Machine-learning estimates, not calculations

We ran ML-r²SCAN+rVV10 on P-3m1 Ti2O(01-11) on R-3m HgIn(11-20) and found that its separation work is 1.99 J m-2.

We ran ML-r²SCAN+rVV10 on a Sc5Si3(0001)/Ti3AlC2(0001) junction and found that its separation work is 3.44 J m-2.

We ran ML-r²SCAN+rVV10 on a MnAl(001)/Mo5Si3(100) junction and found that its separation work is 4.41 J m-2.

We ran ML-r²SCAN+rVV10 on a Ta3N5(110)/AgBr(100) junction and found that its separation work is 0.67 J m-2.

When a LaSeF(0001)/GeSb2Te4(0001) junction is calculated with ML-r²SCAN+rVV10, the separation work is 0.33 J m-2.

We ran ML-r²SCAN+rVV10 on a TmIn3(111)/PdHg(110) junction and found that its separation work is 1.98 J m-2.

We ran ML-r²SCAN+rVV10 on Cmcm ZrSi(111) on I4/mcm Fe2B(101) and found that its separation work is 3.3 J m-2.

When a Cu3Sn(100)/MoN(11-20) junction is calculated with ML-r²SCAN+rVV10, the separation work is 2.79 J m-2.

When a MoO3(100)/CaGeN2(110) junction is calculated with ML-r²SCAN+rVV10, the separation work is 0.81 J m-2.

When a SrMg2As2(10-11)/TeO2(100) junction is calculated with ML-r²SCAN+rVV10, the separation work is 0.93 J m-2.

When a TiC(100)/BeO2H2(011) junction is calculated with ML-r²SCAN+rVV10 (remark: this method failed a lab check: work of separation), the separation work is 0.51 J m-2.

We ran ML-r²SCAN+rVV10 on Cmcm SrSn(111) on P63/mmc Mg(10-10) and found that its separation work is 1.02 J m-2.

When a Ga(111)/Bi4Se3(0001) junction is calculated with ML-r²SCAN+rVV10, the separation work is 0.66 J m-2.

When the AgMg(110)–Si3N4(10−10) (α-silicon nitride type) interface is calculated with ML-r²SCAN+rVV10 (remark: this method failed its lab check), the ideal work of separation (W_sep) is 2.22 J m-2.

We ran ML-r²SCAN+rVV10 on a CuGaSe2(110)/PbTi3O7(100) junction and found that its separation work is 0.66 J m-2.

We ran ML-r²SCAN+rVV10 on the Co(0001)–α-MoB-type WB(110) interface (remark: this method has passed no lab check, and failed one on pairs that react) and found that its ideal work of separation (W_sep) is 4.27 J m-2.